Surrogate-model predictions for known or invented materials (not calculations):

When YPdGa6 (P4/mmm) is calculated with ML-r²SCAN, the shear modulus is 24.5 GPa.
When the interface between B0.6Mg0.4O1.3 and Si is calculated with ML-r²SCAN with hybrid band edges (remark: a learned potential made the glass; this method failed a lab check), the electron barrier is 2.57 eV.
We ran ML-r²SCAN+U+rVV10 on CsK2MnCl5 (I4/mcm) and found that its estimated band gap is 4.77 eV.
We ran ML-r²SCAN on a-SiO2/a-HfO2 (oxide layer: 50% Mg + 50% Tl, 10.9×10¹⁴ cations/cm²) (remark: a learned potential made the glass; this method failed a lab check; the HfO2 is largely crystalline) and found that its threshold shift is -0.831 V.
We ran ML-r²SCAN+rVV10 on Ge3As4 (P-43m) (remark: without LO-TO splitting) and found that its highest zone-center phonon is 281 cm⁻¹.
When glassy Y24Si21Se55 (at.%) is calculated with ML-r²SCAN+rVV10 (remark: a learned potential made the glass), the formation energy is -1.10 eV/atom.
When glassy Al2O3–SiO2–Ta2O5 (36 mol% Al2O3, 56.1 mol% SiO2, 7.9 mol% Ta2O5) is calculated with ML-r²SCAN (remark: a learned potential made the glass), the estimated gap with tail states is 4.03 eV.
When Zr2TiO6(10-1) (P2/c) is calculated with ML-r²SCAN, the ionization energy is 6.91 eV.